Surrogate-model predictions

{"compound": "Fm-3m NaBr(100) on F-43m GaN(100)", "method": "ML-r2SCAN+rVV10", "work of separation [J/m²]": 0.58}